amorphous Si–Al–Y–O–N (22.2 at.% Si, 11.9 at.% Al, 5.5 at.% Y, 40.5 at.% O and 19.9 at.% N); an ML model of a learned potential; mass density 3.15 g cm⁻³
amorphous Sr/La-doped SiO2 (11 cation % Sr and 5 cation % La); an ML model of a learned potential; mass density 2.66 g cm⁻³
amorphous Si53Ga3Se29S15; an ML model of a learned potential; mass density 3.05 g cm⁻³
amorphous GeSiTeS (atomic ratio Ge:Si:Te:S = 31:18:6:45); an ML model of a learned potential; mass density 2.89 g cm⁻³
amorphous GeTeSe (atomic ratio Ge:Te:Se = 31:17:52); an ML model of a learned potential; mass density 4.32 g cm⁻³
amorphous Si–Y–Al–O–N (32.57 at.% Si, 3.7 at.% Y, 0.74 at.% Al, 45.35 at.% O and 17.64 at.% N); an ML model of a learned potential; mass density 2.80 g cm⁻³
amorphous Si15.1Y14.4Sr9.3O61.2; an ML model of a learned potential; mass density 4.04 g cm⁻³
amorphous GaSiTe (atomic ratio Ga:Si:Te = 33:5:62); an ML model of a learned potential; mass density 4.99 g cm⁻³
amorphous Ge oxynitride with 35% N; an ML model of a learned potential; mass density 3.84 g cm⁻³
amorphous Si42Mg31La18Al9 oxide; an ML model of a learned potential; mass density 3.48 g cm⁻³
amorphous Si75Y25 oxide; an ML model of a learned potential; mass density 2.91 g cm⁻³
amorphous Ti22.5Ta6.8Si2.9O67.8; an ML model of a learned potential; mass density 4.76 g cm⁻³
amorphous Si–Y–O–N (25.8 at.% Si, 13.9 at.% Y, 36.2 at.% O and 24.1 at.% N); an ML model of a learned potential; mass density 3.71 g cm⁻³
amorphous Si–Ta–Ti–O–N (21.4 at.% Si, 9 at.% Ta, 3 at.% Ti, 57.3 at.% O and 9.3 at.% N); an ML model of a learned potential; mass density 3.78 g cm⁻³
amorphous Ge13As9Se78; an ML model of a learned potential; mass density 4.04 g cm⁻³
amorphous Si–Al–O–N (26.1 at.% Si, 13.5 at.% Al, 36.2 at.% O and 24.2 at.% N); an ML model of a learned potential; mass density 2.75 g cm⁻³
amorphous La23Si14.1O62.8; an ML model of a learned potential; mass density 5.06 g cm⁻³
amorphous Sr20.4Si16.7La3.7O59.3; an ML model of a learned potential; mass density 3.96 g cm⁻³
amorphous As43Si8Se49; an ML model of a learned potential; mass density 3.98 g cm⁻³
amorphous Si19La11.4Ta4.1O65.5; an ML model of a learned potential; mass density 4.39 g cm⁻³
amorphous GeAsS (atomic ratio Ge:As:S = 12:12:76); an ML model of a learned potential; mass density 2.42 g cm⁻³
amorphous GeSbSeS (atomic ratio Ge:Sb:Se:S = 12:14:22:52); an ML model of a learned potential; mass density 3.45 g cm⁻³
amorphous As50In5S45; an ML model of a learned potential; mass density 3.55 g cm⁻³
amorphous GeAsTe (atomic ratio Ge:As:Te = 31:12:57); an ML model of a learned potential; mass density 5.25 g cm⁻³